Estimated by a model fitted to DFT

SiO2, +3 state of N on interstitial sites, α-quartz / estimated r2SCAN / migration enthalpy: 1.22 eV
HfO2 (space group Pca21), Se_O-Ta_Hf pair / ML-HSE06 / pair binding energy (Se_O(0) + Ta_Hf(-1) → Se_O–Ta_Hf(-1)): 0.82 eV
silicon, complex of the Ni interstitial and one Au atom in place of a host Si atom at nearest-neighbour separation / estimated HSE06 (remark: shallow levels aren't counted) / thermodynamic +1/0 level above the valence band: 0.2 eV
WSe2 (space group P63/mmc), Sn_int carrying total charge 0, bulk 2H / ML-predicted r2SCAN / activation energy for migration: 1.16 eV
4H-SiC, complex of magnesium substituting for silicon and an extra, interstitial nitrogen atom / ML-predicted HSE06 / pair binding energy (Mg_Si(-1) + N_i(+1) → Mg_Si–N_i(0)): 2.12 eV
ZnTe (space group F-43m), single O interstitial with a single Cu atom replacing Zn as its nearest neighbour / ML-estimated HSE06 (remark: shallow levels aren't counted) / position of the 0/-1 level above the VBM: 0.46 eV
α-Al2O3, one Cd atom in place of a host Al atom with the F-on-O substitution as its nearest neighbour / ML-predicted HSE06 / binding energy (positive if they attract) (Cd_Al(-1) + F_O(+1) → Cd_Al–F_O(0)): 0.85 eV
diamond, C-site Fe with an adjacent C vacancy [-2] / ML-estimated r2SCAN / energy barrier for diffusion (excluding formation): 7.52 eV